Task: estimate the ML-HSE06, on the structure from r²SCAN+U+rVV10 result for Mg2VMoO6 [P1, no. 1].
Answer: electronic dielectric constant 5.87

Task: estimate the ML-r²SCAN result for Zn2SnO4 [Fd-3m, no. 227].
Answer: hole eff. mass 2.18 m_e

Q: What does ML-r²SCAN+rVV10 give for glassy Ge–Al–La–O (14.5 at.% Ge, 12.6 at.% Al, 10 at.% La and 62.9 at.% O) (remark: a learned potential made the glass)?
A: The Young's modulus is 88 GPa.

Q: What does ML-r²SCAN give for SrEu2Si3O9 [P-31m]?
A: The me* is 0.49 m_e.

Q: What does ML-r²SCAN+rVV10 with HSE06 band edges give for Fm-3m Ag(111) on R-3m B6As(10-11), fit 2 (remark: this method failed a lab check)?
A: The φBn is 1.78 eV.

Task: estimate the ML-r²SCAN+rVV10 with HSE06 band edges result for a MgBr2(0001)/MoSe2(0001) stack, lattice match 2.
Answer: valence-band edge of MgBr2 above that of MoSe2 -2.61 eV

Q: What does ML-r²SCAN+U give for AgFe2V3O12 [P-1, no. 2]?
A: The bulk modulus K is 63 GPa.

Task: estimate the ML-r²SCAN with HSE06's shift result for glassy Zr–La–Ta–Hf–O (20.3 at.% Zr, 9.7 at.% La, 2.8 at.% Ta, 1.7 at.% Hf and 65.5 at.% O) (remark: a learned potential made the glass; this method failed a lab check).
Answer: estimated Tauc gap energy ET 5.12 eV